Machine-learning estimates, not calculations

We ran ML-r2SCAN+rVV10 on Sr3BiN (110) [Pm-3m] on top of CuCl (110) [F-43m] and found that its W_sep is 1.11 J/m2.

When Co (111) [Fm-3m] on top of TaN (11-20) [P-62m] is calculated with ML-r2SCAN+rVV10, the W_sep is 2.95 J/m2.

When Ar (111) [Fm-3m] on top of ScAuSn (110) [F-43m] is calculated with ML-r2SCAN+rVV10, the W_sep is 0.19 J/m2.

We ran ML-r2SCAN+rVV10 on Mo3Si (100) [Pm-3n] on top of ZrGeO4 (001) [I4_1/a] (remark: this method failed a lab check: work of separation) and found that its W_sep is 1.56 J/m2.

We ran ML-r2SCAN+rVV10 on P42/nmc ZrO2(001) on I-42m Cu2ZnSiTe4(001) and found that its W_sep is 0.55 J/m2.

When NbSi2 (10-10) [P6_222] on top of ThNi2 (10-11) [P6/mmm] is calculated with ML-r2SCAN+rVV10, the W_sep is 3.63 J/m2.

We ran ML-r2SCAN+rVV10 on MgAu (110) [Pm-3m] on top of CuInSe2 (110) [I-42d] (remark: this method failed a lab check: work of separation) and found that its W_sep is 1.05 J/m2.

When VB (010) [Cmcm] on top of CoSn (10-10) [P6/mmm] is calculated with ML-r2SCAN+rVV10, the W_sep is 3.76 J/m2.

We ran ML-r2SCAN+rVV10 on TaN (10-10) [P-6m2] on top of Ca4As2O (001) [I4/mmm] (remark: this method failed a lab check: work of separation) and found that its W_sep is 0.88 J/m2.

We ran ML-r2SCAN+rVV10 on Li2Se (111) [Fm-3m] on top of SrO (100) [Fm-3m] and found that its W_sep is 0.87 J/m2.

We ran ML-r2SCAN+rVV10 on Fdd2 Y3Ge5(010) on I4/mmm In(101) and found that its W_sep is 1.26 J/m2.

We ran ML-r2SCAN+rVV10 on CuS (0001) [P6_3/mmc] on top of YPd3 (111) [Pm-3m] and found that its W_sep is 2.14 J/m2.

When MnAl (201) [P4/mmm] on top of Co (111) [Fm-3m] is calculated with ML-r2SCAN+rVV10, the W_sep is 3.79 J/m2.

We ran ML-r2SCAN+rVV10 on Rh (111)/LaGaO3 (120) (orthorhombic perovskite type) (remark: this method failed a lab check: a work of adhesion's change between two substrates) and found that its W_sep is 1.74 J/m2.

When LuPd (100) [Pm-3m] on top of ZrSe2 (0001) [P-3m1] is calculated with ML-r2SCAN+rVV10 (remark: this method failed a lab check: work of separation), the W_sep is 2.19 J/m2.

When TiIr3 (110) [Pm-3m] on top of Li (110) [Im-3m] is calculated with ML-r2SCAN+rVV10, the W_sep is 3.21 J/m2.